Estimates, from a fitted model

For each compound: ML-estimated enthalpy of formation ΔH_f [eV/atom]; ML-estimated bulk modulus K [GPa]; ML-estimated volume per atom [Å³ per atom]; ML-estimated total thermal conductivity [W/(m K)]; ML-estimated Debye temperature [kelvin]
Li6YGaO6 -2.5, 92, 10.08, 3.3, 629
Li2Ba -0.05, 10.4, 35.5, 12, 157
CsH2 -0.27, 8.6, 24.8, 2.0, 151
V3P -0.70, 204, 12.65, 9, 546
TlFeF6 -2.2, 21.8, 14.01, 2.1, 255
Mo3Ti -0.14, 220, 15.66, 79, 429
TiNi5 -0.30, 197, 11.60, 25, 445
Mn2Al -0.20, 150, 12.41, 20, 576
ScSI -1.9, 24.2, 29.0, 3.0, 208
AuAs2 -0.02, 100, 20.1, 15, 225
cubic NaI0.99Zn0.01 (Fm-3m, no. 225) -1.5, 16.1, 34.1, 1.5, 163
Rb4CuCl6 -1.8, 16.5, 30.4, 0.79, 162
orthorhombic BaSn4O9 (Pmmn, no. 59) -2.2, 149, 13.36, 4.3, 416
P63/mmc Mo0.37Pt3.63 -0.09, 270, 15.05, 24, 246
Li2CoO2 -1.8, 87, 9.53, 4.9, 515
W0.95Nd0.05N0.94 -0.37, 359, 10.72, 19, 465